Output of a DFT surrogate for possibly hypothetical materials (not simulated directly)

We ran ML-HSE06 + spin-orbit coupling on Ge0.1875Si0.8125/Si, strained to Si0.96875Ge0.03125 (001) (remark: this method failed a lab check) and found that its hole barrier from the first layer into the second is 0.18 eV.

When GaSb0.8125As0.1875/Al0.625In0.375As, strained to GaSb (001) is calculated with ML-HSE06 + spin-orbit coupling (remark: this method failed a lab check), the hole barrier from the first layer into the second is 0.66 eV.

We ran ML-HSE06 + spin-orbit coupling on In0.3125Ga0.6875As/Al0.3125Ga0.6875As0.5625P0.4375 on InP(001) (remark: this method failed a lab check) and found that its hole barrier from the first layer into the second is 0.15 eV.

We ran ML-HSE06 + spin-orbit coupling on Hg0.375Zn0.625S0.625Se0.375/ZnSe, strained to GaAs (001) (remark: this method failed a lab check) and found that its hole barrier from the first layer into the second is -0.07 eV.

When ZnSe0.6875S0.3125/Ge0.96875Si0.03125, strained to ZnSe0.9375Te0.0625 (110) is calculated with ML-HSE06 + spin-orbit coupling (remark: this method failed a lab check), the hole barrier from the first layer into the second is -1.67 eV.

We ran ML-HSE06 + spin-orbit coupling on GaP0.5625As0.4375/In0.0625Al0.9375As0.875Sb0.125, strained to Al0.375Ga0.625P (110) (remark: this method failed a lab check) and found that its hole barrier from the first layer into the second is -0.18 eV.

When Ga0.5Al0.5Sb/Cd0.375Mg0.625Se0.8125Te0.1875, strained to MgSe0.25Te0.75 (110) is calculated with ML-HSE06 + spin-orbit coupling (remark: this method failed a lab check), the hole barrier from the first layer into the second is 1.57 eV.

When Hg0.375Zn0.625S0.625Se0.375/Zn0.25Mg0.75S on Ge(110) is calculated with ML-HSE06 + spin-orbit coupling (remark: this method failed a lab check), the hole barrier from the first layer into the second is 1.21 eV.

When In0.4375Ga0.5625As0.125P0.875/Si0.0625Ge0.875Sn0.0625 on In0.8125Al0.1875P(001) is calculated with ML-HSE06 + spin-orbit coupling (remark: this method failed a lab check), the hole barrier from the first layer into the second is -0.84 eV.

We ran ML-HSE06 + spin-orbit coupling on In0.125Al0.4375Ga0.4375As/In0.75Al0.25As0.25P0.75, strained to InP (001) (remark: this method failed a lab check) and found that its hole barrier from the first layer into the second is 0.32 eV.

We ran ML-HSE06 + spin-orbit coupling on In0.3125Ga0.6875As/AlAs0.6875Sb0.3125 on InP(001) (remark: this method failed a lab check) and found that its hole barrier from the first layer into the second is 0.20 eV.

When In0.5Al0.3125Ga0.1875As/In0.5Al0.5As0.0625P0.9375, strained to InP (001) is calculated with ML-HSE06 + spin-orbit coupling (remark: this method failed a lab check), the hole barrier from the first layer into the second is 0.35 eV.